{"formula": "amorphous (HfO2)0.358(ZrO2)0.346(Al2O3)0.117(SiO2)0.179", "xc": "ML-r2SCAN+rVV10", "remark": "a learned potential made the glass", "mass density [g/cm3]": 5.91}
{"formula": "amorphous (Ta2O5)0.53(Bi2O3)0.31(La2O3)0.16", "xc": "ML-r2SCAN+rVV10", "remark": "a learned potential made the glass", "mass density [g/cm3]": 7.94}
{"formula": "amorphous (B2O3)0.258(SiO2)0.478(ZrO2)0.264", "xc": "ML-r2SCAN+rVV10", "remark": "a learned potential made the glass", "mass density [g/cm3]": 2.77}
{"formula": "amorphous Ge30Se62Si8", "xc": "ML-r2SCAN+rVV10", "remark": "a learned potential made the glass", "mass density [g/cm3]": 4.03}
{"formula": "amorphous Hf70Al18La12 oxide", "xc": "ML-r2SCAN+rVV10", "remark": "a learned potential made the glass", "mass density [g/cm3]": 8.17}
{"formula": "amorphous W64Co14Si8B14 (at.%)", "xc": "ML-DFT-r2SCAN", "remark": "a learned potential made the glass", "mass density [g/cm3]": 15.82}
{"formula": "amorphous (P2O5)0.515(BaO)0.485", "xc": "ML-r2SCAN+rVV10", "remark": "a learned potential made the glass", "mass density [g/cm3]": 3.68}
{"formula": "amorphous Ga17Li12Te71 (at.%)", "xc": "ML-r2SCAN+rVV10", "remark": "a learned potential made the glass", "mass density [g/cm3]": 5.39}